Estimates, from a fitted model

# ML-estimated relative permittivity; ML-estimated band-gap energy [eV]; ML-estimated melting temperature [K]; ML-estimated Young's modulus [GPa]
BiTiTaO6 is 106, 3.18, 1624, 170
KRbLaNbO5 is 16.5, 4.55, 1702, 80
In0.98Bi0.02Se is 11.0, 1.26, 1118, 37.4
Mn2V2O6.75S0.25 is 17.5, 1.58, 1496, 117
LaYb0.85Y0.15O3 is 25.7, 4.06, 2479, 170
Ca3In2Ge3O12 is 10.1, 4.32, 1979, 169
Cs1.98Rb0.02CS3 is 6.6, 3.54, 729, 13.4
Ba1.9Sr0.1TbNbCe0.018O6.04 is 41.0, 3.72, 2579, 192
Cd0.9Zn0.1P2 is 10.5, 2.00, 1038, 77
SeF (Pm-3m, cubic) is 6.5, 3.26, 330, 16.4
Tl3Te3As is 30.8, 0.80, 573, 15.4
K2Ge2Bi4Se11 is 39.0, 1.00, 925, 34.9
Nd2MgSnO6 is 17.7, 4.78, 2250, 197
Ta5P7O30 (C2/c, monoclinic) is 11.8, 4.88, 1577, 133
Ba2CaGe2O7 is 10.3, 5.16, 1766, 95
Al0.62B0.38N is 9.3, 5.92, 1957, 368
Ge2O3 is 8.3, 3.73, 996, 70
Zn0.9Cu0.1Te is 10.7, 1.77, 1342, 57
KS0.8O0.2CN is 6.5, 4.80, 530, 17.4
Ba3Ge2O7 (P21/c) is 11.0, 4.92, 1741, 78
Ba5Sb2Ta2O15 is 21.1, 4.06, 2087, 172
InO is 10.8, 1.75, 1596, 77
SnCl4 is 4.53, 4.64, 290, 11.8
Ba2NdTaO6 is 38.9, 4.36, 2655, 154